Surrogate-model predictions

Calculations on the first-neighbour pair formed by Ga on the O sublattice and an extra O atom between lattice sites in sinoite (Si2N2O) with ML-HSE06 yield a pair binding energy at total charge +1 of 3.45 eV. Calculations on H at an interstitial site and a single Co interstitial side by side in zinc-blende ZnSe (F-43m) with ML-estimated HSE06 yield a binding energy with the Fermi level at mid-gap of -0.06 eV. Calculations on F at a site normally held by O paired with the Be_i defect at nearest-neighbour distance in MgO (Fm-3m) with ML-estimated HSE06 yield a binding energy (positive if they attract) (F_O(+1) + Be_i(0) → F_O–Be_i(+1)) of 0.68 eV. With ML-HSE06, we obtain for a Fe interstitial beside substitutional P on the B sublattice in cubic BN a binding energy (positive if they attract) (between neutral defects) of 1.6 eV. With estimated r2SCAN, we obtain for Ni_int(+1) in SiC (P63mc) (4H) a kinetic barrier to long-range diffusion of 1.56 eV. Calculations on a defect pair of vanadium in an interstitial position and Al incorporated on the Zn sublattice in zinc telluride with estimated HSE06 (remark: shallow levels aren't counted) yield an E(+2/+1) - E_VBM of 1.38 eV. Calculations on O on S's site next to interstitial Fe in bulk 2H-MoS2 with ML-estimated HSE06 yield a binding energy (Fermi level at mid-gap) of 0.13 eV. Calculations on a nearest-neighbor pair of Te replacing an O atom and substitutional Li on the Sn sublattice in rutile SnO2 with ML-estimated HSE06 yield a charge-neutral pair binding energy of 4.69 eV. With ML-estimated r2SCAN, we obtain for Ta migration by the vacancy mechanism in Ag (Fm-3m) (fcc, on Ag's site, paired with a vacancy of Ag) a migration barrier of 0.64 eV. Calculations on an interstitial F atom next to Ca substituting for Ga in beta-Ga2O3 (C2/m) with ML-HSE06 yield a complex binding energy, Ca_Ga(0) + F_i(0) → Ca_Ga–F_i(0) of 1.14 eV. With surrogate HSE06, we obtain for Sn in place of one Ga atom beside Se replacing an As atom in cubic GaAs a binding energy (positive if they attract) (Fermi level at the conduction band's bottom) of 0.16 eV. With surrogate HSE06, we obtain for a complex of one N atom in an interstitial position and the Be interstitial at nearest-neighbour separation in wurtzite ZnO a binding energy (positive if they attract) (Be_i(+2) + N_i(-1) → Be_i–N_i(+1)) of 2.29 eV. Calculations on a lithium-for-calcium substitution paired with a vanadium interstitial in α-CaF₂ with estimated hybrid DFT (HSE06) yield an association energy (positive = bound) for (Li_Ca-vanadiumᵢ)′′ from Li_Ca′ + vanadiumᵢ′ of -0.09 eV. Calculations on N on the O sublattice paired with substitutional Sc on the Hf site at nearest-neighbour distance in monoclinic HfO2 (P21/c) with surrogate HSE06 (remark: shallow levels aren't counted) yield a +5/+4 charge-state transition energy above the VBM of 0.36 eV. With surrogate HSE06, we obtain for a C atom occupying a Si site next to a Li atom at an interstitial site in α-quartz SiO2 (P3221) (remark: shallow levels aren't counted) a location of ε(0/-1) above the valence band edge of 5.82 eV. Calculations on Lu in interstitial configuration in charge state +1 in C (diamond-cubic) with ML-predicted r2SCAN yield a migration barrier of 2.88 eV. Calculations on the nearest-neighbour configuration of O substituting for Sc and one Mn atom in an interstitial position in C-type Sc2O3 with ML-HSE06 yield a binding energy (positive if they attract) (between neutral defects) of 3.81 eV. With estimated HSE06, we obtain for a vacancy of Si next to interstitial Li in β-Si3N4 (remark: shallow levels aren't counted) a E(-2/-3) − E_VBM of 2.39 eV. Calculations on an extra H atom between lattice sites and the As_Zr substitutional defect side by side in HfZrO4 (Pc) (an ordered alloy) with ML-estimated HSE06 (remark: shallow levels aren't counted) yield a 0/-1 transition level relative to the CBM (downward) of 1.09 eV. With ML-estimated HSE06, we obtain for the Nb_Ga substitutional defect directly beside the C_N substitutional defect in wurtzite GaN (remark: shallow levels aren't counted) a thermodynamic charge transition level (+1/0) from the valence band of 2.8 eV. Calculations on C at a site normally held by O paired with the Ag-on-Zr substitution at nearest-neighbour distance in monoclinic ZrO2 (P21/c) with ML-estimated HSE06 yield a binding energy (positive if they attract) (Ag_Zr(-3) + C_O(-2) → Ag_Zr–C_O(-5)) of -1.18 eV. With ML-estimated HSE06, we obtain for Te on O's site next to Y on In's site in InGaZnO4 (P2/m) (an ordered alloy) (remark: shallow levels aren't counted) a +4/+2 ionization level above the VBM of 0.44 eV. Calculations on In on Ga's site next to K on In's site in CuAu-I ordered InGaAs2 (P-4m2) (an ordered alloy) with ML-HSE06 (remark: shallow levels aren't counted) yield a 0/-1 thermodynamic level (from VBM) of 0.25 eV. Calculations on Ca substituting for Al adjacent to S substituting for O in α-Al2O3 with ML-predicted HSE06 (remark: shallow levels aren't counted) yield an energy of the +1/0 transition above the valence band top of 2.27 eV.